Task: estimate the ML-r2SCAN result for MoSc₃S₆ in R3̄.
Answer: effective mass of electrons 1.1 m₀

Task: estimate the ML-r2SCAN+U result for MgV₄O₈F₄ in P1.
Answer: effective mass of electrons 4 m₀

Q: What does ML-r2SCAN+rVV10 give for Ge₂₂H₄₀N₄ in P1̄?
A: The effective mass of electrons is 1.0 m₀.

Task: estimate the ML-r2SCAN+rVV10 result for Ge5O(VO4)6 in R-3c.
Answer: effective mass of electrons 9 m₀

Q: What does ML-r2SCAN give for RbNa₂MgF₅ in Immm?
A: The effective mass of electrons is 0.6 m₀.

Task: estimate the ML-HSE06 with spin-orbit coupling where it matters, over all directions result for Sr₄Ca₄Pr₂Ga₃B₃O₂₀ in P1̄ (carriers: electrons).
Answer: effective mass of electrons 0.5 m₀

Q: What does ML-r2SCAN+rVV10 give for Fr₃SmTm₂Se₆ in P4/m?
A: The effective mass of electrons is 0.5 m₀.

Task: estimate the ML-r2SCAN+rVV10 result for B₄H₁₀N₄Li₂O₇ in P1̄.
Answer: effective mass of electrons 1.1 m₀

Q: What does ML-r2SCAN+rVV10 give for BeAl₂SiO₆ in P1̄?
A: The effective mass of electrons is 0.5 m₀.

Task: estimate the ML-r2SCAN result for ScCrB4 in Pbam.
Answer: effective mass of electrons 0.8 m₀

Task: estimate the ML-r2SCAN+rVV10 result for K₂SrCeTe₄ in P2/m.
Answer: effective mass of electrons 30 m₀

Task: estimate the ML-r2SCAN+rVV10 result for C₁₃H₈CuN₄O₆ in P1̄.
Answer: effective mass of electrons 19 m₀

Task: estimate the ML-r2SCAN result for LaGaN₂ in Pbca.
Answer: effective mass of electrons 1.2 m₀

Task: estimate the ML-r2SCAN result for Sr₂AlSbO₅ in Pna2₁.
Answer: effective mass of electrons 1.1 m₀

Task: estimate the ML-r2SCAN+rVV10 result for Rb₂LiAlP₂ in Ibam.
Answer: effective mass of electrons 0.5 m₀

Q: What does ML-r2SCAN give for Sr₅Cu₂F₈ in I4/mmm?
A: The effective mass of electrons is 0.6 m₀.

Q: What does ML-r2SCAN+rVV10 give for Na₂ZnSiSe₃S in I4̄2m?
A: The effective mass of electrons is 0.3 m₀.

Task: estimate the ML-r2SCAN result for CsKRuS₄ in C2.
Answer: effective mass of electrons 2.7 m₀

Q: What does ML-r2SCAN give for Tl₂SnF₆ in P3̄m1?
A: The effective mass of electrons is 0.6 m₀.

Q: What does ML-r2SCAN give for Al₃ScN₄ in P2/c?
A: The effective mass of electrons is 0.6 m₀.

Q: What does ML-r2SCAN give for SrZnGeO₄ in I4₁/amd?
A: The effective mass of electrons is 0.4 m₀.

Q: What does ML-r2SCAN+rVV10 give for CsMnPO₃F₃ in C222₁?
A: The effective mass of electrons is 11 m₀.

Task: estimate the ML-r2SCAN+rVV10 result for Rb2SrMg2Te4 in C2/m.
Answer: effective mass of electrons 0.4 m₀

Task: estimate the ML-r2SCAN result for KMn(CN)3 in P21/c.
Answer: effective mass of electrons 1.7 m₀

Q: What does ML-r2SCAN give for CoIr(BO₃)₂ in R3̄?
A: The effective mass of electrons is 7 m₀.

Task: estimate the ML-r2SCAN+U result for Sr₂ScWO₆ in C2/m.
Answer: effective mass of electrons 0.8 m₀

Task: estimate the ML-r2SCAN+rVV10 result for Sn₁₈H₁₂Cl₂N₂Pt in P1̄.
Answer: effective mass of electrons 0.5 m₀

Task: estimate the ML-r2SCAN+rVV10 result for Sr3In2As4 in C2/c.
Answer: effective mass of electrons 0.18 m₀

Q: What does ML-r2SCAN+rVV10 give for Na₂RuBr₆ in P3̄1m?
A: The effective mass of electrons is 9 m₀.

Q: What does ML-r2SCAN give for lithium hexafluorozirconate (Li₂ZrF₆) in C2/c?
A: The effective mass of electrons is 14 m₀.

Q: What does ML-r2SCAN give for Fe₃(C₄O₄)₂(OH)₂ in C2/m?
A: The effective mass of electrons is 10 m₀.

Q: What does ML-r2SCAN+rVV10 give for Cu₂NOF₅ in Imm2?
A: The effective mass of electrons is 6 m₀.